Surrogate-model predictions

{"compound": "monoclinic HfO2", "space_group": "P21/c", "system": "In_Hf-V_Hf complex", "method": "estimated HSE06", "binding energy (positive if they attract) (In_Hf(0) + v_Hf(+1) → In_Hf–v_Hf(+1)) [eV]": 0.71}
{"compound": "4H-SiC", "space_group": "P63mc", "system": "In_Si-In_Si pair", "method": "ML-predicted HSE06", "binding energy with pair and constituents neutral [eV]": 0.16}